compound; space group; method; result
Zr3TaN4; Pm-3m; ML-r²SCAN; estimated Eg 0.00 eV
Ca5Y4Os3O18; F-43m; ML-r²SCAN; hole effective mass mh* 5.4 m₀